| crystal | theory | remark | metal gate effective work function [eV] |
|---|---|---|---|
| crystalline Ti3YC4 on amorphous Al2O3 with 2 O/nm² between them | ML-r²SCAN | a learned potential made the glass; this method failed a lab check | 3.40 |
| Re3Zr–a-ZrO2 interface, with 4.5 O/nm² at the interface | ML-r²SCAN | a learned potential made the glass; this method failed a lab check | 4.00 |
| crystalline Ni3Mo on amorphous ZrO2 | ML-r²SCAN | a learned potential made the glass; this method failed a lab check | 4.25 |
| crystalline Ti3MoC4–a-ZrO2 interface | ML-r²SCAN | a learned potential made the glass; this method failed a lab check | 4.20 |
| Mn3Zr–a-HfSiO4 interface | ML-r²SCAN | a learned potential made the glass; this method failed a lab check | 3.96 |
| GaNb–a-Al2O3 interface | ML-r²SCAN | a learned potential made the glass; this method failed a lab check | 4.17 |
| Rh3Ta–a-SiO2 interface | ML-r²SCAN | a learned potential made the glass; this method failed a lab check | 4.40 |
| In3Be–a-Al2O3 interface | ML-r²SCAN | a learned potential made the glass; this method failed a lab check | 3.86 |
| crystalline V3WN4–a-ZrO2 interface | ML-r²SCAN | a learned potential made the glass; this method failed a lab check | 3.78 |
| crystalline MoNi on amorphous SiO2 | ML-r²SCAN | a learned potential made the glass; this method failed a lab check | 4.36 |
| crystalline IrMo–a-HfO2 interface, with 7 O/nm² at the interface | ML-r²SCAN | a learned potential made the glass; this method failed a lab check | 5.27 |
| IrSr–a-SiO2 interface | ML-r²SCAN | a learned potential made the glass; this method failed a lab check | 2.92 |
| Lu3Al–a-Al2O3 interface, with 7 O/nm² at the interface | ML-r²SCAN | a learned potential made the glass; this method failed a lab check | 3.19 |
| crystalline MoTaC2–a-HfSiO4 interface | ML-r²SCAN | a learned potential made the glass; this method failed a lab check | 4.45 |
| Mo3Tl–a-ZrO2 interface | ML-r²SCAN | a learned potential made the glass; this method failed a lab check | 4.08 |
| Sb3Y on amorphous ZrO2 | ML-r²SCAN | a learned potential made the glass; this method failed a lab check | 3.94 |